compound, functional, remark, unrelaxed interfacial separation energy per unit area [J/m2]
SiO₂ with a Mo₃Ti overlayer, ML-DFT-r2SCAN, a learned potential made the glass, 2.23